Learned estimates of DFT results for known or invented materials (not calculations):

non-crystalline Al0.57Ti0.35Si0.08O1.71
functional: ML-r2SCAN+rVV10
remark: a learned potential made the glass
modulus of elasticity in tension: 137 GPa

Ir(111) [Fm-3m]/CrCl3(0001) [R-3] Schottky contact
functional: ML-r2SCAN+rVV10 with HSE06 band edges
remark: this method failed a lab check
electron barrier height: 0.98 eV

V2W2C3 (C2/m), (31-1) surface
functional: ML-DFT-r2SCAN
work function φ: 4.19 eV

amorphous SiO2–HfO2 dielectric stack incorporating a layer of Ti–Ba–O with cation fractions of 75% Ti and 25% Ba
functional: ML-DFT-r2SCAN
remark: a learned potential made the glass; this method failed a lab check; the HfO2 is largely crystalline
Vth change: -0.495 V

La1 Ru1 Sc1 Si2 (Pm)
functional: ML-DFT-HSE06
predicted band gap Eg: 0.00 eV

Mo(110) [Im-3m]/NaLuS2(0001) [R-3m] Schottky contact, fit 2
functional: ML-r2SCAN+rVV10 with HSE06 band edges
remark: this method failed a lab check
electron barrier height: 2.61 eV

Ba9 Fe2 In4 Sn2 (Cmcm)
functional: ML-DFT-r2SCAN
heat of formation: -0.37 eV atom⁻¹

Rh2P on InAlP2(110)
functional: ML-DFT-r2SCAN
interface energy per unit area: 0.79 J m⁻²

Ba2 Bi1 O6 Ru1 (P6_3/mmc), Ba vacancy migration, ion charge: 2, path: the easiest
functional: ML-r2SCAN on a learned potential's paths
migration barrier: 2.25 eV

amorphous Si77B13Ni10 at 2.320 g/cm³
functional: ML-DFT-r2SCAN
remark: a learned potential made the glass
low-frequency dielectric constant: 19.1

Mg3Bi3As (R-3m)
functional: ML-DFT-r2SCAN
K0: 41.9 GPa

PbSnO3/CaSnO3 on PbSnO3(001)
functional: an ML model of a dielectric-dependent hybrid + SOC
remark: this method failed a lab check
conduction band lineup (CaSnO3 measured from PbSnO3): 0.23 eV

amorphous Hf0.9Nd0.1O1.95 on monolayer MoS2
functional: ML-r2SCAN with hybrid band edges
remark: a learned potential made the glass; this method failed a lab check; 4f levels left out
conduction band lineup (Hf0.9Nd0.1O1.95 measured from MoS2): 2.57 eV

non-crystalline silicon aluminum oxynitride (Si0.52Al0.48O0.605N0.77)
functional: ML-r2SCAN with HSE06's shift
remark: a learned potential made the glass; this method failed a lab check
predicted band gap energy by the Tauc method: 4.91 eV

Ag1 Ba1 Mg2 Na2 O12 Sb3 (P-1)
functional: ML-r2SCAN+U
heat of formation: -2.07 eV atom⁻¹

Al3 Co2 Ga1 (Cmmm)
functional: ML-DFT-r2SCAN
plasma frequency: 4.32 eV

non-crystalline B0.41Mo0.3Zn0.22Y0.07
functional: ML-DFT-r2SCAN
remark: a learned potential made the glass
formation energy per atom (E_form): -0.07 eV atom⁻¹

KNbO3/SrxPb1−xHfO3 (x = 0.5) heterojunction, pseudomorphic on PbHfO3(001)
functional: an ML model of a dielectric-dependent hybrid + SOC
remark: this method failed a lab check
valence band lineup (KNbO3 measured from Sr0.5Pb0.5HfO3): -0.48 eV

Cs1 P1 Sr1 (Pnma), vacancy on the Cs sublattice
functional: ML-DFT-HSE06
remark: further charges may be stable
transition level ε(+/0) measured from the VBM: 0.18 eV

La5RuC28 (Amm2), (131) surface
functional: ML-RPBE
RPBE adsorption energy of OH: -1.21 eV

C1 Hf2 N4 (P-3m1), Ti atom occupying a Hf lattice site
functional: an ML model of the study of a defect (r2SCAN, against HSE06's band edges)
remark: further charges may be stable
ΔEf of the defect at midgap under optimal growth conditions for its formation: 0.64 eV

C2 Hf4 Mg1 (C2/m), neutral vacancy on the Mg sublattice, Mg-rich
functional: ML-DFT-r2SCAN
formation enthalpy: 1.94 eV

non-crystalline La0.48Ta0.36Nb0.16O2.02
functional: ML-r2SCAN+rVV10
remark: a learned potential made the glass
modulus of elasticity in tension: 82 GPa

Cd3 S1 Se2 (Cc), Fe atom occupying a Cd lattice site
functional: ML-DFT-HSE06
remark: further charges may be stable
transition level ε(+/0) measured from the VBM: 0.53 eV

PtAl2 on InAs(110)
functional: ML-DFT-r2SCAN
interface energy per unit area: 0.84 J m⁻²

GaN covered by amorphous Ta0.6La0.4O1.8N0.2
functional: ML-r2SCAN with hybrid band edges
remark: a learned potential made the glass; this method failed a lab check
conduction band lineup (Ta0.6La0.4O1.8N0.2 measured from GaN): 1.43 eV

N2 V1 Zr1 (P4/mmm), (100)-oriented surface
functional: ML-r2SCAN+rVV10
surface energy σ: 2.19 J m⁻²

N8 Na1 Ta3 W1 Zn1 (Pm)
functional: ML-DFT-r2SCAN
optical dielectric constant: 8.4

amorphous Ta47Ge34Hf19 oxide
functional: ML-DFT-r2SCAN
remark: a learned potential made the glass
low-frequency dielectric constant: 13.0

Be6 Hf15 Hg1 Li8 Sn12 (Pmmn)
functional: ML-DFT-r2SCAN
shear elastic modulus: 60 GPa

F14 Fe2 Sr4 V1 (C2/c)
functional: ML-r2SCAN+U and HSE06
optical dielectric constant: 2.31

C2 Ir1 Zr4 (Cmcm)
functional: ML-DFT-r2SCAN
plasma frequency: 3.02 eV